A fitted model's guesses for materials that may not exist

* amorphous silicon titanium lanthanum oxide (Ti/(Si+Ti+La) = 0.15, La/(Si+Ti+La) = 0.1): an ML model of a learned potential density 2.7 g/cm³
* a-Ge-S-Sb-Si-Te (22 at.% S, 15 at.% Sb, 12 at.% Si and 11 at.% Te, balance Ge): an ML model of a learned potential density 4.2 g/cm³
* a-Se-Ge-Si (29 at.% Ge and 6 at.% Si, balance Se): an ML model of a learned potential density 3.9 g/cm³
* a-LaSiON (28.3 at.% La, 11 at.% Si, 53.5 at.% O and 7.3 at.% N): an ML model of a learned potential density 5.5 g/cm³
* a-Ga-Y-Al-O (cation ratio Ga:Y:Al = 58:33:9): an ML model of a learned potential density 4.5 g/cm³
* a-TeAlON (25.6 at.% Te, 13.2 at.% Al, 41.6 at.% O and 19.6 at.% N): an ML model of a learned potential density 4.4 g/cm³
* amorphous Mn14Ge15Se71: an ML model of a learned potential density 4.1 g/cm³
* a-S-Ge-Ga (17 at.% Ge and 16 at.% Ga, balance S): an ML model of a learned potential density 2.7 g/cm³
* amorphous yttrium silicon aluminum tantalum oxide (Si/(Y+Si+Al+Ta) = 0.19, Al/(Y+Si+Al+Ta) = 0.18, Ta/(Y+Si+Al+Ta) = 0.11): an ML model of a learned potential density 4.8 g/cm³
* a-S-Ge-Te (25 at.% Ge and 9 at.% Te, balance S): an ML model of a learned potential density 2.7 g/cm³
* a-Sc-Al-Ga-Y-O (cation ratio Sc:Al:Ga:Y = 35:31:29:5): an ML model of a learned potential density 3.8 g/cm³
* amorphous Al-doped Sc₂O₃ (14 cation % Al): an ML model of a learned potential density 3.8 g/cm³
* amorphous Si50Y50 oxide: an ML model of a learned potential density 3.8 g/cm³
* a-As-Se (34 at.% Se, balance As): an ML model of a learned potential density 4.4 g/cm³
* a-SiMgTiON (27.2 at.% Si, 5.4 at.% Mg, 3.6 at.% Ti, 56.7 at.% O and 7 at.% N): an ML model of a learned potential density 2.5 g/cm³
* a-S-Ga-Te (12 at.% Ga and 12 at.% Te, balance S): an ML model of a learned potential density 2.9 g/cm³
* a-SiYON (24.9 at.% Si, 14.6 at.% Y, 38.1 at.% O and 22.4 at.% N): an ML model of a learned potential density 3.8 g/cm³
* a-S-Se-Te-Si (20 at.% Se, 10 at.% Te and 5 at.% Si, balance S): an ML model of a learned potential density 2.9 g/cm³
* amorphous Ge40In13S22Te25: an ML model of a learned potential density 4.9 g/cm³
* a-TeScON (33.3 at.% Te, 4.5 at.% Sc, 39.8 at.% O and 22.4 at.% N): an ML model of a learned potential density 4.7 g/cm³
* amorphous Al60Si40 oxynitride with 33% N: an ML model of a learned potential density 2.8 g/cm³
* amorphous Al68Ta20Si12 oxide: an ML model of a learned potential density 4.1 g/cm³
* a-SiTiON (22.2 at.% Si, 14.8 at.% Ti, 40.9 at.% O and 22 at.% N): an ML model of a learned potential density 3.2 g/cm³
* a-Se-S-Si-Sb-Ga (19 at.% S, 17 at.% Si, 16 at.% Sb and 11 at.% Ga, balance Se): an ML model of a learned potential density 3.8 g/cm³
* amorphous Si90Ti5Mg5 oxide: an ML model of a learned potential density 2.2 g/cm³
* a-S-Si-Sb (11 at.% Si and 10 at.% Sb, balance S): an ML model of a learned potential density 2.4 g/cm³
* amorphous silicon scandium lanthanum oxide (Si₀.₇₉Sc₀.₁₃La₀.₀₈O₁.₈₉₅): an ML model of a learned potential density 2.7 g/cm³
* amorphous silicon yttrium oxide (Y/(Si+Y) = 0.48): an ML model of a learned potential density 3.8 g/cm³
* a-S-Si-Sb-As (14 at.% Si, 11 at.% Sb and 9 at.% As, balance S): an ML model of a learned potential density 2.6 g/cm³
* amorphous Si20As5Se54Te21: an ML model of a learned potential density 3.9 g/cm³
* amorphous lanthanum aluminum silicon oxide (Al/(La+Al+Si) = 0.25, Si/(La+Al+Si) = 0.22): an ML model of a learned potential density 4.8 g/cm³
* amorphous Si55Ge14S31: an ML model of a learned potential density 3.0 g/cm³